Estimates, from a fitted model

Columns: ML-estimated highest zone-center phonon frequency [cm⁻¹]; ML-estimated volume per atom [Å^3]; ML-estimated Debye characteristic temperature [kelvin]; ML-estimated melting temperature [K]
EuFe3(BO3)4: 1300, 9.88, 535, 1485
Mn2O19S3Sr6: 1100, 13.02, 375, 1436
GdNi2C2: 820, 12.04, 378, 1768
Cr3Si2Te6: 490, 25.8, 212, 1099
Ba6P2O3: 400, 28.6, 208, 1569
B2Se3: 900, 22.0, 204, 762
SnBiO3F: 730, 13.69, 328, 1295
Mn3Na2GaO8: 690, 11.32, 479, 1452
Rb2LiSc0.99Cr0.01F6: 510, 14.85, 357, 1149
Zr0.96Hf0.04SiS: 360, 16.99, 528, 1949
ScSbNi2Se6: 280, 21.6, 230, 1166
SmCBr: 1300, 22.6, 196, 1394
InAl3N4: 770, 11.52, 693, 2280
Er2BaGe3O10: 890, 14.35, 377, 1746
Al(IO3)3: 880, 14.22, 280, 755
Ho3Te4: 160, 30.8, 196, 1881
MgCuO2: 580, 9.64, 574, 1874
RhTa0.3P0.7O4: 1100, 11.94, 419, 1521
Sr17Zr2B2N16: 1200, 19.13, 316, 1565
NdPrCr2O6: 710, 11.61, 521, 2554
Sr2As6O13: 870, 15.79, 282, 975
LaN3S3Sm4: 490, 20.7, 294, 1963
InH1.96N0.0198O0.0002: 2000, 15.11, 206, 419
Ti2CrB2: 720, 10.73, 814, 2440
H3LuP2O8: 2400, 10.97, 391, 975
orthorhombic Fe2SO4 [Pnma]: 1000, 12.20, 425, 1192
LiAs(VO4)2: 1000, 11.63, 462, 982
Li2Mn3Cu0.5Co0.5O8: 670, 9.71, 532, 1375
Co2Re2O7: 730, 10.50, 443, 1574
Ca2Al0.97Mg0.0435Mn0.8265O6: 790, 10.92, 610, 1667
CaSnF4: 480, 15.23, 283, 849
Sm4O3N2: 540, 16.12, 343, 2085